{"compound": "ThIrC", "space_group": "P42/mmc", "method": "ML-r2SCAN", "plasma frequency [eV]": 4.7}
{"compound": "PtLaPdAu", "space_group": "F-43m", "method": "ML-r2SCAN", "plasma frequency [eV]": 4.5}
{"compound": "Hf3In", "space_group": "P63/mmc, #194", "method": "ML-r2SCAN, from the Fermi surface", "mean free-carrier plasma frequency ωpl [eV]": 2.9}
{"compound": "InSbIr10Rh8", "space_group": "P4/mmm, #123", "method": "ML-r2SCAN", "plasma frequency [eV]": 5.2}
{"compound": "Ba2Pd5P4", "space_group": "Fmmm", "method": "ML-r2SCAN", "plasma frequency [eV]": 3.3}
{"compound": "CrCo14Ge12", "space_group": "P4mm, #99", "method": "ML-r2SCAN", "plasma frequency [eV]": 3.1}
{"compound": "Ca2YZn4Al4", "space_group": "Immm, #71", "method": "ML-r2SCAN", "plasma frequency [eV]": 4.1}
{"compound": "Hf3AlV7Zn", "space_group": "P2/m, #10", "method": "ML-r2SCAN", "plasma frequency [eV]": 1.8}